Estimates, from a fitted model

# ML-estimated elastic constant c44 [GPa]; ML-estimated bulk modulus K [gigapascals]
RbSrF3, 16 42.7